Machine-learning estimates, not calculations

Calculations on hexagonal aluminum nitride (0001)A/rhombohedral cesium oxide (0001) with ML-predicted r²SCAN+rVV10 yield a work of separation W_sep of 0.67 J m-2.

Calculations on bcc sodium(110)/orthorhombic iron carbide (010) with ML-predicted r²SCAN+rVV10 yield a work of separation W_sep of 1.3 J m-2.

With ML-predicted r²SCAN+rVV10, we obtain for Pd(001) on TiO2-ended BaTiO3(001) (cubic perovskite structure) (remark: this method failed a lab check: a work of adhesion's change between two substrates) a work of separation W_sep of 1.54 J m-2.

With ML-predicted r²SCAN+rVV10, we obtain for trigonal beryllium fluoride (10-11)/cubic gallium arsenide (110) a work of separation W_sep of 0.28 J m-2.

With ML-predicted r²SCAN+rVV10, we obtain for P63/mmc Ru(10-10) on Pm-3m YPt3(100) a work of separation W_sep of 4.58 J m-2.

With ML-predicted r²SCAN+rVV10, we obtain for Pm-3m VTc(111) on Fd-3m HfMo2(110) a work of separation W_sep of 5.52 J m-2.

Calculations on Pm-3m LuMg(111) on Pnma Ca2Sn(100) with ML-predicted r²SCAN+rVV10 (remark: this method failed a lab check: work of separation) yield a work of separation W_sep of 1.61 J m-2.

With ML-predicted r²SCAN+rVV10, we obtain for tetragonal zirconium trialuminide (001)/tetragonal Pt3Ge(101) a work of separation W_sep of 4.14 J m-2.

With ML-predicted r²SCAN+rVV10, we obtain for tetragonal tungsten disilicide (110)/cubic niobium-tin(111) a work of separation W_sep of 4.27 J m-2.

Calculations on a film of ruthenium aluminide (110) on FeB-type titanium monoboride (101) with ML-predicted r²SCAN+rVV10 (remark: this method has passed no lab check, and failed one on pairs that react) yield a work of separation W_sep of 4.02 J m-2.

Calculations on cubic LuMg(111)/cubic TiW(111) [bcc (111)] with ML-predicted r²SCAN+rVV10 yield a work of separation W_sep of 3.52 J m-2.

With ML-predicted r²SCAN+rVV10, we obtain for fluorite-type nickel disilicide (111)/orthorhombic CsS(010) (remark: this method failed a lab check: work of separation) a work of separation W_sep of 0.66 J m-2.

Calculations on orthorhombic copper germanide (100)/B2 HoMg(100) with ML-predicted r²SCAN+rVV10 yield a work of separation W_sep of 2.55 J m-2.

With ML-predicted r²SCAN+rVV10, we obtain for orthorhombic zinc orthostannate (010) [spinel (110)]/monoclinic barium bismuthate (111) a work of separation W_sep of 1.7 J m-2.

With ML-predicted r²SCAN+rVV10, we obtain for Ag(111) on NiSi(210) (MnP structure) (remark: this method has passed no lab check, and failed one on pairs that react) a work of separation W_sep of 2.2 J m-2.

With ML-predicted r²SCAN+rVV10, we obtain for orthorhombic strontium hafnate (010)/orthorhombic silicon diselenide (110) a work of separation W_sep of 0.35 J m-2.

Calculations on cubic indium arsenide (110)/defect chalcopyrite zinc indium telluride (100) with ML-predicted r²SCAN+rVV10 yield a work of separation W_sep of 0.49 J m-2.

Calculations on Pnma Ir3Si4(100) on P6322 Ni3N(10-11) with ML-predicted r²SCAN+rVV10 yield a work of separation W_sep of 4.39 J m-2.

Calculations on cubic TiRu(100)/γ-AgI(110) with ML-predicted r²SCAN+rVV10 (remark: this method failed a lab check: work of separation) yield a work of separation W_sep of 1.7 J m-2.

Calculations on fcc gold(111)/tetragonal tin dioxide (100) with ML-predicted r²SCAN+rVV10 (remark: this method failed a lab check: work of separation) yield a work of separation W_sep of 0.76 J m-2.

With ML-predicted r²SCAN+rVV10, we obtain for layered lithium niobite (0001)/rhombohedral barium hexafluorogermanate (01-12) a work of separation W_sep of 0.72 J m-2.

With ML-predicted r²SCAN+rVV10, we obtain for P42/mnm MgF2(100) on Fm-3m ScN(100) a work of separation W_sep of 0.47 J m-2.

With ML-predicted r²SCAN+rVV10, we obtain for tetragonal zinc tin arsenide (110)/rhombohedral KPrS2(10-14) a work of separation W_sep of 0.51 J m-2.

With ML-predicted r²SCAN+rVV10, we obtain for bcc potassium(100)/B2 TiTc(100) a work of separation W_sep of 1.08 J m-2.